Machine-learning estimates, not calculations

{"formula": "diamond-cubic Ge", "sg": "Fd-3m, no. 227", "case": "substitutional vanadium dopant next to H at an interstitial site", "xc": "ML-HSE", "complex binding energy (energy cost of separating the pair) for neutral pair from neutral constituents [eV]": 1.81}
{"formula": "monoclinic HfO2", "case": "Ba incorporated on the Hf sublattice next to a Hf vacancy (BaHf–VHf)", "xc": "ML-estimated HSE", "complex binding energy (energy cost of separating the pair) for Fermi energy at the conduction band edge [eV]": -0.52}